Neither calculated nor measured, every value below is a machine-learned model's estimate of what the named method would find. Some random noise has been added.

Applied to the vacancy–Hf complex (V(W)–Hf(W)) in 2H-S2W (P63/mmc), ML-predicted HSE06 gives the pairing energy (> 0 is attractive) for neutral defects as -0.08 eV.
The table lists the ML-predicted r2SCAN interfacial dopant segregation energy for tin on a host lattice site at the ScRh/SiGe(110) interface (remark: an idealized interface) as -0.4 eV.
The trapping energy (energy released when the neutral cluster binds one more neutral interstitial) for an extra carbon atom between lattice sites held at a cluster of four B substituted next to a vacancy in silicon-I, according to ML-predicted HSE06, is about 2.8 eV.
ML-predicted HSE06 pair binding energy (positive = bound) for neutral pair from neutral constituents for substitutional Na next to substitutional Sn in diamond-cubic Ge: about 0.98 eV.
Modelling substitutional tellurium on the Ge site at the buried interface of ZrNi3 (relaxed from COD 1523228)-covered Ge(001) (remark: an idealized interface) with ML-predicted r2SCAN, one finds that the segregation energy is -2.0 eV.
Estimated Eb for neutral defects (energy cost of separating the pair) for O on Ge's site next to interstitial C in zinc-blende SiGe (F-43m, an ordered alloy) (ML-predicted HSE06): about 2.8 eV.
[ML-predicted HSE06] The pairing energy (isolated neutral defects minus neutral pair, positive if bound) for the 1NN complex of one titanium atom in place of a host Mo atom with the Mo vacancy in monolayer MoS2 is 0.8 eV.
With ML-predicted r2SCAN, the dopant segregation energy for one platinum atom in an interstitial position at the interface between V3Ge and SiGe(110) (remark: an idealized interface) is about -2.29 eV.
ML-predicted HSE06 predicts the incremental binding energy (separate cluster and interstitial minus the combined complex, all neutral) for an interstitial boron atom trapped by a vacancy whose nearest neighbours include two Al in Si to be 5.69 eV.
In ML-predicted r2SCAN, the minimum segregation energy (interface minus semiconductor interior, at the most favourable site) associated with the N_Si substitutional defect at the plane of contact between W and Si(110) (remark: an idealized interface) is -2.2 eV.
[ML-predicted HSE06] The association energy (neutral pair from neutral constituents, energy cost of separating the pair) for a pair made of F substituting for O and Si substituting for Sn in tetragonal OSn is 0.2 eV.
Property: complex binding energy (positive means attraction) for neutral defects; system: a vacancy of F next to Sb on Ca's site in CaF2 (Fm-3m); ML-predicted HSE06 value: about 0.2 eV.
Density functional theory with ML-predicted r2SCAN+rVV10 puts the work of separation (relaxed, with the impurity staying on whichever surface gives the lower energy) for a film of W(110) on MoSi2(101) with boron at 0.45 monolayer coverage at the interface (remark: this method has passed no lab check, and failed one on pairs that react) at 4.4 J/m^2.
What does ML-predicted r2SCAN give for the work of separation of the Au(111)-on-B-terminated ReB2(0001) interface carrying 3.9 atoms/nm² of carbon (remark: not checked against measurements)? 0.4 J/m^2.
The predicted interstitial-to-cluster binding energy for the defect in α-Ge made by adding a single aluminum interstitial to the vacancy-centred Se2V cluster (remark: all defects neutral), using ML-predicted HSE06, is 3.4 eV.
For a system consisting of the beryllium-on-Si substitution located at the Si(111)/CrGe boundary (remark: an idealized interface), the ML-predicted r2SCAN best-site segregation energy is -2.2 eV.
